Formula  Method  Result
R-3 MgTiO3(01-12) on R-3m P2Te3(0001)  ML-r2SCAN+rVV10 with HSE06 band edges  valence band offset (MgTiO3 relative to P2Te3) -2.64 eV
orthorhombic Cu2MgSiS4(010)/cubic C(100)  ML-r2SCAN+rVV10 with HSE06 band edges  valence band offset (Cu2MgSiS4 relative to C) -0.12 eV